Estimates for ideal, clean interfaces

formula, functional, remark, ideal work of separation [J/m²]
P-3m1 CaZn2As2(0001) on P-3m1 Tm2O2S(0001), ML-estimated r²SCAN+rVV10, -, 0.9
NiAl(110) deposited on tetragonal BaTiO3(100), ML-estimated r²SCAN+rVV10, this method failed a lab check: work of separation, 1.81
Ti(10-11) deposited on YP(100), ML-estimated r²SCAN+rVV10, -, 2.54
Pm-3m Ca3SnO(110) on Pnma Ca3SiO(100), ML-estimated r²SCAN+rVV10, -, 2.12